Machine-learning estimates, not calculations

ML-estimated r2SCAN+rVV10 gives the CrB-type NiB(010)/cubic Ho₂O₃(110) interface (remark: this method failed a lab check: work of separation) a work of separation of 1.18 J/m².
ML-estimated r2SCAN+rVV10 predicts that the tetragonal MoSi₂(101)/rhombohedral LiRhO₂(101̄4) interface (remark: this method failed a lab check: work of separation) has a work of separation of 2.64 J/m².